| Compound | Functional | Remark | Electron barrier [eV] |
|---|---|---|---|
| cesium hexafluorogermanate (111) with a pentamolybdenum trisilicide (110) overlayer | ML-r²SCAN+rVV10 with HSE06 band edges | this method failed a lab check | 1.84 |
| Pm-3m MgAg(110) on Fm-3m MgO(100), fit 2 | ML-r²SCAN+rVV10 with HSE06 band edges | this method failed a lab check | 3.13 |
| indium oxide (110) with a thorium monophosphide (100) overlayer | ML-r²SCAN+rVV10 with HSE06 band edges | this method failed a lab check | -0.49 |
| rubidium hexachloroplatinate (111) with a pentaniobium trisilicide (110) overlayer, lattice match 3 | ML-r²SCAN+rVV10 with HSE06 band edges | this method failed a lab check | 0.47 |
| Hf$_2$N$_2$S(01-11) with a V$_6$Si$_5$(010) overlayer | ML-r²SCAN+rVV10 with HSE06 band edges | this method failed a lab check | 0.28 |
| hexagonal cadmium selenide (11-20) with a Sb$_2$Te(0001) overlayer | ML-r²SCAN+rVV10 with HSE06 band edges | this method failed a lab check | 0.17 |
| Pnma Ni3B(001) on P63mc AlN(10-10) | ML-r²SCAN+rVV10 with HSE06 band edges | this method failed a lab check | 3.00 |
| SrBi$_2$O$_4$(100) with a titanium digermanide (010) overlayer | ML-r²SCAN+rVV10 with HSE06 band edges | this method failed a lab check | 1.04 |
| gallium arsenide (110) with a hafnium(0001) overlayer | ML-r²SCAN+rVV10 with HSE06 band edges | this method failed a lab check | 0.48 |
| boron subphosphide (10-11) with a Pd$_3$Sn(110) overlayer, lattice match 2 | ML-r²SCAN+rVV10 with HSE06 band edges | this method failed a lab check | 1.76 |
| P63/mmc AuSn(10-10) on F-43m GaP(110) | ML-r²SCAN+rVV10 with HSE06 band edges | this method failed a lab check | 1.43 |
| GST(0001) with an YGe(001) overlayer | ML-r²SCAN+rVV10 with HSE06 band edges | this method failed a lab check | -0.07 |
| Pnma TiSi(210) on I-42d SiO2(110) | ML-r²SCAN+rVV10 with HSE06 band edges | this method failed a lab check | 3.12 |
| calcium oxide (100) with a V$_8$N(110) overlayer | ML-r²SCAN+rVV10 with HSE06 band edges | this method failed a lab check | 0.91 |
| strontium titanate (100) with a tantalum carbide (100) overlayer | ML-r²SCAN+rVV10 with HSE06 band edges | this method failed a lab check | 0.20 |
| ruthenium diselenide (100) with a platinum(111) overlayer | ML-r²SCAN+rVV10 with HSE06 band edges | this method failed a lab check | -0.03 |
| P-3m1 Ti2O(01-11) on C2/m As2Te3(201) | ML-r²SCAN+rVV10 with HSE06 band edges | this method failed a lab check | 0.23 |
| P63/mmc MnAs(10-10) on F-43m CdTe(110) | ML-r²SCAN+rVV10 with HSE06 band edges | this method failed a lab check | 0.31 |
| ruthenium monosilicide (100) with a zirconium monogermanide (010) overlayer | ML-r²SCAN+rVV10 with HSE06 band edges | this method failed a lab check | 0.40 |
| KPrO$_2$(0001) with a zirconium monogermanide (110) overlayer | ML-r²SCAN+rVV10 with HSE06 band edges | this method failed a lab check; 4f levels left out | 4.27 |
| Fm-3m Au(110) on R3m BaTiO3(11-20), fit 2 | ML-r²SCAN+rVV10 with HSE06 band edges | this method failed a lab check | 0.84 |
| Sr$_3$PrN(110) (Pm-3m) with a pentaniobium trisilicide (110) overlayer | ML-r²SCAN+rVV10 with HSE06 band edges | this method failed a lab check; 4f levels left out | 0.20 |
| P63/mmc Ti(0001) on P-4m2 AlGaAs2(100) [zincblende (110)] | ML-r²SCAN+rVV10 with HSE06 band edges | this method failed a lab check | 0.68 |
| Fm-3m TaN(100) on I4/mmm Ba3Y2O6(001) | ML-r²SCAN+rVV10 with HSE06 band edges | this method failed a lab check | 0.20 |
| HgCdO$_2$(100) with a Cr$_3$C(001) overlayer | ML-r²SCAN+rVV10 with HSE06 band edges | this method failed a lab check | -0.04 |
| iron monosilicide (100) with an YGa$_2$(11-20) overlayer | ML-r²SCAN+rVV10 with HSE06 band edges | this method failed a lab check | 0.78 |
| boron(10-11) with a niobium phosphide (101) overlayer, lattice match 2 | ML-r²SCAN+rVV10 with HSE06 band edges | this method failed a lab check | 1.38 |
| terbium oxytelluride (103) with a calcium(100) overlayer | ML-r²SCAN+rVV10 with HSE06 band edges | this method failed a lab check; 4f levels left out | 0.05 |
| boron subphosphide (01-12) with a sodium(100) overlayer | ML-r²SCAN+rVV10 with HSE06 band edges | this method failed a lab check | 1.31 |
| C2/m TiO(001) on I4/mmm Ba2ZrO4(001), fit 2 | ML-r²SCAN+rVV10 with HSE06 band edges | this method failed a lab check | 0.26 |
| zinc monoantimonide (100) with a tungsten disilicide (001) overlayer | ML-r²SCAN+rVV10 with HSE06 band edges | this method failed a lab check | 0.60 |
| P-6m2 WC(10-10) on F-43m LiZnN(110) | ML-r²SCAN+rVV10 with HSE06 band edges | this method failed a lab check | 0.32 |